| Compound | Symmetry | Functional | Plasma frequency [eV] |
|---|---|---|---|
| Ta4MoC4 | P3m1 | ML-r2SCAN | 3.7 |
| PtSnSb | P2_1/c | ML-r2SCAN | 2.1 |